| crystal | space group | system | functional | remark | transition level above valence band (+1/0) [eV] |
|---|---|---|---|---|---|
| In2Ti2O7 | C2/m, No. 12 | interstitial H | ML-r2SCAN with HSE06 band edges | further charges may be stable | 4.04 |